Output of a DFT surrogate for known or invented materials (not calculations)

When V$_{O}^{0}$ in Mg$_{3}$Ga$_{2}$O$_{4}$ (R$\bar{3}$m) (O-rich conditions) is calculated with ML-r2SCAN, the formation energy is 5.59 eV.
When a neutral Se vacancy in YCuSe2 (P21/c) (Se-rich) is calculated with ML-r2SCAN, the formation energy is 3.33 eV.
We ran ML-r2SCAN on a neutral vacant magnesium site (Va$_{Mg}$) in CrGa$_2$Ir$_4$Mg (P4/mmm, #123) (Mg-rich) and found that its formation energy is 2.39 eV.
We ran ML-r2SCAN on V$_{O}^{0}$ in Sr$_{2}$BiAsO$_{6}$ (R$\bar{3}$) (O-rich conditions) and found that its formation energy is 3.61 eV.
We ran ML-r2SCAN on V$_{N}^{0}$ in YMg(CN$_{2}$)N (R3m) (N-rich conditions) and found that its formation energy is 3.91 eV.
We ran ML-r2SCAN on V$_{S}^{0}$ in spinel Dy$_{2}$CdS$_{4}$ (S-rich conditions) and found that its formation energy is 3.75 eV.
We ran ML-r2SCAN on V$_{Cl}^{0}$ in C$_{13}$H$_{11}$ClN$_{2}$O$_{2}$ (P$\bar{1}$) (Cl-rich conditions) and found that its formation energy is 2.50 eV.
When V$_{Pd}^{0}$ in Ca$_{2}$LaZn$_{4}$Pd$_{4}$ (Immm) (Pd-rich conditions) is calculated with ML-r2SCAN, the formation energy is 1.70 eV.
When V$_{O}^{0}$ in LiRuO$_{2}$ (C2/m) (O-rich conditions) is calculated with ML-r2SCAN, the formation energy is 3.62 eV.
When a neutral Sn vacancy in RhSn2Pd3 (Cmmm) (Sn-rich) is calculated with ML-r2SCAN, the formation energy is 1.83 eV.
When V$_{Si}^{0}$ in Sc$_{6}$Si (P$\bar{1}$) (Si-rich conditions) is calculated with ML-r2SCAN, the formation energy is 3.11 eV.
We ran ML-r2SCAN+U on a neutral O vacancy in BeMo2O4 (Fd-3m) (O-rich) and found that its formation energy is 5.42 eV.
We ran ML-r2SCAN on V$_{O}^{0}$ in Li$_{4}$Hf$_{2}$Mg$_{5}$AlPO$_{11}$ (Pca2$_{1}$) (O-rich conditions) and found that its formation energy is 6.83 eV.
When V$_{Ir}^{0}$ in post-perovskite calcium iridate (Ir-rich conditions) is calculated with ML-r2SCAN, the formation energy is 2.36 eV.
We ran ML-r2SCAN on a neutral Si vacancy in Y7Co5Si4C3 (P4/mmm) (Si-rich) and found that its formation energy is 3.11 eV.
We ran ML-r2SCAN+rVV10 on a neutral B vacancy in BSe (R-3m) (B-rich) and found that its formation energy is 1.74 eV.
We ran ML-r2SCAN+U on V$_{O}^{0}$ in SrNi$_{2}$(AsO$_{4}$)$_{2}$ (I4$_{1}$cd) (O-rich conditions) and found that its formation energy is 2.39 eV.
We ran ML-r2SCAN+rVV10 on V$_{Rb}^{0}$ in Rb$_{4}$U$_{3}$SnO$_{12}$ (P$\bar{3}$) (Rb-rich conditions) and found that its formation energy is 2.82 eV.
When a neutral Te vacancy in Nb2PdTe4 (C2/m) (Te-rich) is calculated with ML-r2SCAN, the formation energy is 2.21 eV.
We ran ML-r2SCAN on V$_{Sc}^{0}$ in Mg$_{5}$ZrScSnPt$_{6}$ (P$\bar{4}$) (Sc-rich conditions) and found that its formation energy is 3.10 eV.
We ran ML-r2SCAN on V$_{C}^{0}$ in Zr$_{5}$C$_{4}$ (I4/m) (C-rich conditions) and found that its formation energy is 2.13 eV.
We ran ML-r2SCAN on a neutral O vacancy in IrMo2O6 (P42/mnm) (O-rich) and found that its formation energy is 4.12 eV.
When V$_{La}^{0}$ in La$_{6}$Au$_{2}$NS (P2$_{1}$/c) (La-rich conditions) is calculated with ML-r2SCAN, the formation energy is 1.79 eV.
We ran ML-r2SCAN+rVV10 on V$_{O}^{0}$ in Si$_{7}$O$_{4}$N$_{2}$ (P2$_{1}$) (O-rich conditions) and found that its formation energy is 5.53 eV.
We ran ML-r2SCANh on V$_{O}^{0}$ in ZnCaSi$_{2}$O$_{6}$ (C2/c) (O-rich conditions) and found that its formation energy is 5.56 eV.
When a neutral vacant bromine site (Va$_{Br}$) in AsBrCa$_2$ (R$\bar{3}$m, #166) (Br-rich) is calculated with ML-r2SCANh, the formation energy is 4.32 eV.
When Vac$_{O}^{0}$ in CuV$_{2}$Te$_{2}$O$_{10}$ (P$\bar{1}$) (O-rich conditions) is calculated with ML-r2SCAN+U, the formation energy is 2.49 eV.
When V$_{Al}^{0}$ in GdAl$_{2}$C (Pbam) (Al-rich conditions) is calculated with ML-r2SCAN, the formation energy is 1.85 eV.
When V$_{N}^{0}$ in CoTiN (P2/m) (N-rich conditions) is calculated with ML-r2SCAN, the formation energy is 2.54 eV.
When V$_{Ni}^{0}$ in CaSrNi (P4$_{1}$2$_{1}$2) (Ni-rich conditions) is calculated with ML-r2SCAN, the formation energy is 0.29 eV.
When V$_{Ca}^{0}$ in CsBaCaH$_{3}$S (I4mm) (Ca-rich conditions) is calculated with ML-r2SCAN, the formation energy is 5.02 eV.
When V$_{O}^{0}$ in TlMn$_{4}$O$_{8}$ (C2/m) (O-rich conditions) is calculated with ML-r2SCAN+U, the formation energy is 2.52 eV.